Machine-learning estimates, not calculations

{"formula": "NiSb(10-11) covered by YSe(100)", "xc": "estimated r2SCAN+rVV10", "work of interfacial separation [J/m^2]": 1.9}
{"formula": "YCuS2(100) covered by NbBO4(100)", "xc": "estimated r2SCAN+rVV10", "work of interfacial separation [J/m^2]": 0.49}
{"formula": "CdP2(110) covered by NaNO3(10-11)", "xc": "estimated r2SCAN+rVV10", "work of interfacial separation [J/m^2]": 0.48}
{"formula": "Pm-3m LaCd(110) on P63mc GaN(11-20)", "xc": "estimated r2SCAN+rVV10", "remark": "this method failed a lab check: work of separation", "work of interfacial separation [J/m^2]": 1.98}
{"formula": "hexagonal Co(0001) covered by ZrTe(10-10)", "xc": "estimated r2SCAN+rVV10", "work of interfacial separation [J/m^2]": 1.45}
{"formula": "CuAu(001) covered by Ta6S(001)", "xc": "estimated r2SCAN+rVV10", "work of interfacial separation [J/m^2]": 4.5}
{"formula": "K2PtS2(001) covered by GaAs(100)", "xc": "estimated r2SCAN+rVV10", "work of interfacial separation [J/m^2]": 0.34}
{"formula": "MnSe(100) covered by YScO3(001)", "xc": "estimated r2SCAN+rVV10", "work of interfacial separation [J/m^2]": 1.16}
{"formula": "Fm-3m Cu(110) on P63/mmc Tc(10-11)", "xc": "estimated r2SCAN+rVV10", "work of interfacial separation [J/m^2]": 3.95}
{"formula": "Pt2Si(101) covered by TaN(10-10) (P-6m2)", "xc": "estimated r2SCAN+rVV10", "work of interfacial separation [J/m^2]": 1.48}
{"formula": "LuRh2(111) covered by Be(0001)", "xc": "estimated r2SCAN+rVV10", "work of interfacial separation [J/m^2]": 4.36}
{"formula": "NaInSe2(01-12) covered by Nb(110)", "xc": "estimated r2SCAN+rVV10", "remark": "this method failed a lab check: work of separation", "work of interfacial separation [J/m^2]": 2.13}